Task: estimate the ML model of a learned potential result for amorphous Si48Ta42Al10 oxynitride with 35% N.
Answer: density (d) 5.03 g/cm³

Task: estimate the ML-r²SCAN result for the (103) surface of Sc5HfZn4 (P4/mmm).
Answer: work function Φ 3.72 eV

Q: What does an ML model of the study of adsorption in HSE06+D4 (starting from r2SCAN's structures) give for the (100) surface of YTaO4 (yttrium tantalate) (P21/c)?
A: The energy of adsorption of OH from the D4-corrected HSE06 hybrid functional is 2.04 eV.

Q: What does ML-r²SCAN give for Pb3Ti on amorphous Al2O3 (remark: a learned potential made the glass)?
A: The unrelaxed W_sep is 0.43 J m⁻².

Task: estimate the ML-r²SCAN result for a neutral C vacancy defect in TiTa2C2 (Fddd) (C-rich).
Answer: defect formation enthalpy ΔH_f 2.41 eV

Task: estimate the ML-HSE result for amorphous Ge22As11Sb19S48 (remark: a learned potential made the glass).
Answer: estimated E_g (without band tails) 2.04 eV

Task: estimate the ML-r²SCAN result for amorphous (ZnO)0.947(In2O3)0.053 (remark: a learned potential made the glass).
Answer: ε(0) 12.6

Task: estimate the ML-r²SCAN result for Rh7SnBi2Te2 (C2/m).
Answer: plasma energy 3.23 eV

Task: estimate the ML-r²SCAN result for the (001) surface of Hf7Cr2GePC (P-4m2).
Answer: work function Φ 3.72 eV

Q: What does ML-r²SCAN give for the (211) surface of ScAu (P4/mmm)?
A: The surface energy σ is 1.34 J m⁻².

Task: estimate the ML-r²SCAN result for BaLaSn3 (Cmcm).
Answer: rigidity modulus 18.8 GPa

Q: What does ML-r2SCAN+rVV10 give for amorphous Ge16Se11S73 (remark: a learned potential made the glass)?
A: The mass per unit volume is 2.57 g/cm³.

Task: estimate the ML-r²SCAN result for amorphous SiO2/HfO2 with an oxide layer of 50% Ce and 50% Sr (remark: a learned potential made the glass; this method failed a lab check; the HfO2 is largely crystalline).
Answer: V_th shift -0.732 V

Task: estimate the ML-r2SCAN with HSE06 band edges result for O-site C in In6WO12 (R-3) (under the most favorable growth conditions for the defect) (remark: further charges may be stable).
Answer: defect formation energy with E_F halfway between the VBM and CBM 2.23 eV

Task: estimate the ML-r2SCAN+rVV10 with HSE06 band edges result for Sb(0001) on YF3(010) (β-YF3 structure).
Answer: Schottky barrier Φ_n 3.97 eV

Q: What does ML-r²SCAN give for Zr2Mo2C3 (C2/m)?
A: The B_0 is 219 GPa.

Q: What does ML-GGA-PBEsol give for Sn2Pd (Cmcm)?
A: The estimated band gap is 0.00 eV.

Q: What does ML-r²SCAN give for MoSi2 in contact with AlP(001)?
A: The interface energy is 2.01 J m⁻².

Q: What does ML-r2SCAN+rVV10 with HSE06 band edges give for a Cr2AlC(0001)/Ga4GeO8(20-1) stack (remark: this method failed a lab check)?
A: The Schottky barrier Φ_n is 0.54 eV.

Q: What does ML-GGA-PBEsol give for SrRu4Al8 (I4/mmm)?
A: The intrinsic resistivity at 300 K is 26.7 micro-ohm cm.

Q: What does ML-r²SCAN give for the (31-2) surface of Hf4C5 (C2/m)?
A: The surface energy σ is 1.73 J m⁻².

Task: estimate the ML-r²SCAN result for amorphous SiO2/HfO2 with an oxide layer of 75% Be and 25% Li (remark: a learned potential made the glass; this method failed a lab check; the HfO2 is largely crystalline).
Answer: V_th shift -0.226 V

Q: What does ML-HSE give for C5H5N9O6 (P-1)?
A: The ε_∞ is 2.89.

Task: estimate the ML-HSE result for amorphous (Al2O3)0.439(SrO)0.475(SiO2)0.086 (remark: a learned potential made the glass).
Answer: estimated band gap (tail states included) 4.95 eV

Task: estimate the ML model of the study of adsorption in HSE06 (starting from r2SCAN's structures) result for the (130) surface of CaSeO4 (calcium selenate) (Cmcm).
Answer: HSE06 adsorption energy of NH3 -1.09 eV

Task: estimate the ML-r²SCAN result for a neutral Sb vacancy defect in ScAl7Sb8 (Cm) (Sb-rich).
Answer: defect formation enthalpy ΔH_f 3.41 eV

Q: What does ML-r2SCAN+rVV10 give for C23H32N4 (P1)?
A: The electron effective mass is 7.1 mₑ.

Task: estimate the ML-r²SCAN result for Ni3Ge in contact with CdZnTe2(001).
Answer: interface energy 1.18 J m⁻²

Q: What does ML-r2SCAN+rVV10 give for Sr6Mg8Ge2Sb2Te13 (R-3c)?
A: The estimated band gap is 1.01 eV.

Task: estimate the ML-r²SCAN result for an amorphous SiO2/HfO2 gate stack with 50% Ta–50% V oxide dipole layer (remark: a learned potential made the glass; this method failed a lab check; the HfO2 is largely crystalline).
Answer: V_th shift -0.288 V

Task: estimate the ML-RPBE result for the (001) surface of NiMo8O12 (I4/m).
Answer: O adsorption energy (RPBE) -0.13 eV

Task: estimate the ML-r2SCAN+rVV10 with HSE06 band edges result for a film of Sr2Nb2O7(010) on Sr2In2O5(100).
Answer: E_v(Sr2Nb2O7) - E_v(Sr2In2O5) -2.25 eV